Surrogate-model predictions

Compound  Functional  Remark  Work of separation W$_{sep}$ [J m⁻²]
film of Ag(100) (Fm$\bar{3}$m) on TaNi$_{2}$(110) (I4/mmm)  ML-predicted r²SCAN+rVV10  -  2.9
film of Pt$_{2}$Te$_{3}$(0001) (R$\bar{3}$m) on TiO$_{2}$(101) (I4$_{1}$/amd)  ML-predicted r²SCAN+rVV10  this method failed a lab check: work of separation  0.3
film of NiS(11$\bar{2}$0) (R3m) on TaO$_{2}$(101) (P4$_{2}$/mnm)  ML-predicted r²SCAN+rVV10  -  1.6
film of Nb$_{2}$GaC(0001) (P6$_{3}$/mmc) on YPt$_{2}$(110) (Fd$\bar{3}$m)  ML-predicted r²SCAN+rVV10  -  4.5
P6222 NbSi2(10-10) on R-3m Ti5Al2C3(0001)  ML-predicted r²SCAN+rVV10  -  4
film of Li(100) (Im$\bar{3}$m) on Ru$_{2}$Si(100) (Pnma)  ML-predicted r²SCAN+rVV10  -  2.8
Pnma PdGe(011) on Fm-3m ThP(100)  ML-predicted r²SCAN+rVV10  -  1.6
film of Ni$_{3}$P(100) (I$\bar{4}$) on BaZnF$_{4}$(010) (Cmc2$_{1}$)  ML-predicted r²SCAN+rVV10  this method failed a lab check: work of separation  0.6
film of Bi(01$\bar{1}$2) (R$\bar{3}$m) on WC(11$\bar{2}$0) (P$\bar{6}$m2)  ML-predicted r²SCAN+rVV10  -  2.3
film of CuCl(100) (F$\bar{4}$3m) on BN(100) (F$\bar{4}$3m)  ML-predicted r²SCAN+rVV10  -  1.2
film of Pa(110) (I4/mmm) on Y$_{5}$Si$_{3}$(10$\bar{1}$0) (P6$_{3}$/mcm)  ML-predicted r²SCAN+rVV10  -  2.9
Fm-3m HfN(100) on I-42d MgGeP2(001)  ML-predicted r²SCAN+rVV10  this method failed a lab check: work of separation  1.7
film of Sr$_{3}$P$_{4}$(010) (Fdd2) on Si(110) (Fd$\bar{3}$m)  ML-predicted r²SCAN+rVV10  -  1.3
film of MoO$_{2}$(10$\bar{1}$) (P2$_{1}$/c) on TiAl$_{3}$(112) (I4/mmm)  ML-predicted r²SCAN+rVV10  -  2.7
film of NdRhO$_{3}$(100) (Pnma) on LaTaO$_{4}$(001) (P2$_{1}$/c)  ML-predicted r²SCAN+rVV10  -  1.9
film of Ba$_{2}$MgWO$_{6}$(100) (Fm$\bar{3}$m) on RbGeI$_{3}$(100) (Pm$\bar{3}$m)  ML-predicted r²SCAN+rVV10  -  0.8